Surrogate-model predictions

| Formula | Method | Remark | Ideal work of separation (W_sep) [J/m2] |
|---|---|---|---|
| Fm-3m Ni(111) on R3m CsGeI3(11-20) | surrogate r²SCAN+rVV10 | this method failed a lab check: work of separation | 1.29 |